Estimates for ideal, clean interfaces

Zr5Si3(10-10)/TaNi2(001) interface by estimated r2SCAN+rVV10 → W_sep 4.44 J/m²
ScB2(11-20)/BaAg5(10-10) interface by estimated r2SCAN+rVV10 → W_sep 2.08 J/m²
Mo2GaC(0001)/Th3N4(0001) interface by estimated r2SCAN+rVV10 (remark: this method failed a lab check: work of separation) → W_sep 3.19 J/m²
LiPb(01-12)/Nb5Te4(100) interface by estimated r2SCAN+rVV10 → W_sep 0.41 J/m²
P63/mmc Zr(10-10) on Pbam Y4C5(110) by estimated r2SCAN+rVV10 → W_sep 2.74 J/m²
Bi2O3(010)/RbAgO(110) interface by estimated r2SCAN+rVV10 → W_sep 0.52 J/m²
NiCl2(0001)/zinc-blende BN(110) interface by estimated r2SCAN+rVV10 → W_sep 0.28 J/m²
ZrAl3(001)/Pd3Sn(100) interface by estimated r2SCAN+rVV10 → W_sep 5.27 J/m²
YPt2(111)/Nb2AlC(0001) interface by estimated r2SCAN+rVV10 → W_sep 4.97 J/m²
Cu2GeTe3(121)/InPS4(100) interface by estimated r2SCAN+rVV10 (remark: this method failed a lab check: work of separation) → W_sep 0.59 J/m²
Ta5Si3(110)/ZrSi(001) interface by estimated r2SCAN+rVV10 → W_sep 4.38 J/m²
C2/m Ni3Sn4(100) on Pm-3m RuAl(110) by estimated r2SCAN+rVV10 → W_sep 3.26 J/m²